Estimated by a model fitted to DFT

estimated DFT-HSE06 predicts that Ti on Ce's site next to a vacancy of Ce in ceria (CeO2) (Fm-3m) has a binding energy of the complex (Ti_Ce⁰ + V_Ce⁻² ⇌ (Ti_Ce–V_Ce)⁻², positive if bound) of 0.8 eV.
ML-estimated DFT-HSE06 predicts that the Mn–O complex (Mnᵢ–Oᵢ) in aluminum nitride has a binding energy of the complex (Mnᵢ⁰ + Oᵢ⁻² ⇌ (Mnᵢ–Oᵢ)⁻², positive if bound) of 0.59 eV.
estimated DFT-HSE06 gives the As–F complex (As_O–F_O) in monoclinic hafnia (P2₁/c) a binding energy of the complex (neutral defects, positive if bound) of 3.71 eV.
ML-DFT-HSE06 predicts that the Be–Sn complex (Be_Si–Sn_Si) in silicon has a binding energy of the complex (Fermi level at the conduction band minimum, positive if bound) of 0.07 eV.
ML-predicted DFT-HSE06 predicts that Cl on N's site next to interstitial N in Si2N2O (Cmc21) has a binding energy of the complex (Cl_N⁰ + Nᵢ⁻³ ⇌ (Cl_N–Nᵢ)⁻³, positive if bound) of 1.92 eV.
estimated DFT-HSE06 gives the Mn–Sn complex (Mn_Zn–Sn_Zn) in zinc oxide a binding energy of the complex (Fermi level in the middle of the gap, positive if bound) of 0.2 eV.
ML-DFT-HSE06 predicts that the Hf–Te complex (Hf_Zn–Teᵢ) in zinc telluride has a binding energy of the complex (Fermi level at the valence band maximum, positive if bound) of -0.01 eV.
surrogate DFT-HSE06 gives B on C's site next to interstitial N in 4H-SiC (P63mc) a binding energy of the complex (B_C⁰ + Nᵢ⁺¹ ⇌ (B_C–Nᵢ)⁺¹, positive if bound) of 2.57 eV.
ML-estimated DFT-HSE06 gives Cl on N's site next to P on N's site in wurtzite GaN (P63mc) a binding energy of the complex (Cl_N⁺² + P_N⁰ ⇌ (Cl_N–P_N)⁺², positive if bound) of -0.01 eV.
estimated DFT-HSE06 gives F on As's site next to Si on Al's site in zinc-blende AlAs (F-43m) a binding energy of the complex (F_As⁰ + Si_Al⁺¹ ⇌ (F_As–Si_Al)⁺¹, positive if bound) of 0.64 eV.
ML-DFT-HSE06 predicts that the C–Fe complex (C_O–Fe_Si) in α-quartz silica has a binding energy of the complex (Fermi level in the middle of the gap, positive if bound) of 0.93 eV.
ML-predicted DFT-HSE06 predicts that the Hf–Mg complex (Hf_Zn–Mg_Zn) in IGZO (P2/m) (atomically ordered alloy) has a binding energy of the complex (Hf_Zn⁺² + Mg_Zn⁰ ⇌ (Hf_Zn–Mg_Zn)⁺², positive if bound) of 0.08 eV.
surrogate DFT-HSE06 gives the Al–Zn complex (Al_Mg–Zn_Mg) in magnesium oxide a binding energy of the complex (Fermi level at the valence band maximum, positive if bound) of -0.42 eV.
surrogate DFT-HSE06 predicts that As on Zr's site next to interstitial O in HfZrO4 (Pc) (an ordered alloy) has a binding energy of the complex (neutral defects, positive if bound) of 1.47 eV.
surrogate DFT-HSE06 predicts that Ca on In's site next to Sn on In's site in zinc-blende InP (F-43m) has a binding energy of the complex (Fermi level at the valence band maximum, positive if bound) of 0.3 eV.
ML-estimated DFT-HSE06 predicts that the Nb–K complex (Nb_Mo–Kᵢ) in molybdenite (molybdenum disulphide) (P6₃/mmc) has a binding energy of the complex (Fermi level at the conduction band minimum, positive if bound) of 0.39 eV.
estimated DFT-HSE06 gives the Al–Zr complex (Al_Si–Zr_Si) in β-silicon nitride a binding energy of the complex (Al_Si⁰ + Zr_Si⁰ ⇌ (Al_Si–Zr_Si)⁰, positive if bound) of 0.07 eV.
surrogate DFT-HSE06 gives the Ga–N complex (Ga_W–Nᵢ) in 2H-tungsten diselenide a binding energy of the complex (Fermi level at the conduction band minimum, positive if bound) of 0.32 eV.
surrogate DFT-HSE06 predicts that the Cu–Mo complex (Cu_Ga–Mo_Ga) in gallium arsenide has a binding energy of the complex (neutral defects, positive if bound) of 1.39 eV.
ML-estimated DFT-HSE06 gives Na on Be's site next to Se on O's site in wurtzite BeO (P63mc) a binding energy of the complex (Na_Be⁻¹ + Se_O⁻² ⇌ (Na_Be–Se_O)⁻³, positive if bound) of -0.3 eV.
ML-estimated DFT-HSE06 gives the Na–C complex (Na_W–Cᵢ) in 2H-tungsten disulfide a binding energy of the complex (neutral defects, positive if bound) of 3.62 eV.
ML-DFT-HSE06 gives the C–S complex (C_O–S_O) in bixbyite indium(III) oxide (Ia3̄) a binding energy of the complex (C_O⁺⁴ + S_O⁰ ⇌ (C_O–S_O)⁺⁴, positive if bound) of 0.36 eV.
surrogate DFT-HSE06 gives the Ba–Cu complex (Ba_B–Cuᵢ) in hexagonal boron nitride a binding energy of the complex (neutral defects, positive if bound) of 4.33 eV.
ML-estimated DFT-HSE06 gives the La–Na complex (La_Si–Naᵢ) in hafnon (hafnium silicate) a binding energy of the complex (La_Si⁺¹ + Naᵢ⁺¹ ⇌ (La_Si–Naᵢ)⁺², positive if bound) of 0.3 eV.
ML-estimated DFT-HSE06 gives the Ca–Sc complex (Ca_Ga–Sc_Ga) in β-gallium(III) oxide a binding energy of the complex (Ca_Ga⁻¹ + Sc_Ga⁰ ⇌ (Ca_Ga–Sc_Ga)⁻¹, positive if bound) of 0.05 eV.
ML-predicted DFT-HSE06 gives the Al–Si complex (Al_La–Si_La) in hexagonal lanthana a binding energy of the complex (Fermi level in the middle of the gap, positive if bound) of 0.32 eV.
ML-DFT-HSE06 predicts that C on O's site next to a vacancy of O in rutile SnO2 (P42/mnm) has a binding energy of the complex (Fermi level in the middle of the gap, positive if bound) of -0.5 eV.
ML-estimated DFT-HSE06 predicts that the Fe–Zn complex (Fe_Al–Zn_La) in rhombohedral LAO has a binding energy of the complex (Fe_Al⁺¹ + Zn_La⁻¹ ⇌ (Fe_Al–Zn_La)⁰, positive if bound) of 0.51 eV.
estimated DFT-HSE06 gives the C–K complex (C_O–Kᵢ) in argutite (germania) a binding energy of the complex (Fermi level in the middle of the gap, positive if bound) of 0.39 eV.
ML-predicted DFT-HSE06 predicts that the Co–Co complex (Coᵢ–Coᵢ) in corundum (aluminum oxide) has a binding energy of the complex (neutral defects, positive if bound) of 1.18 eV.
ML-DFT-HSE06 predicts that the B–Cu complex (B_Si–Cu_Ge) in zinc blende SiGe (atomically ordered alloy) has a binding energy of the complex (B_Si⁻¹ + Cu_Ge⁰ ⇌ (B_Si–Cu_Ge)⁻¹, positive if bound) of 0.06 eV.
surrogate DFT-HSE06 gives the vacancy–F complex (V_S–Fᵢ) in zinc blende ZnS a binding energy of the complex (V_S⁺² + Fᵢ⁻¹ ⇌ (V_S–Fᵢ)⁺¹, positive if bound) of 1.9 eV.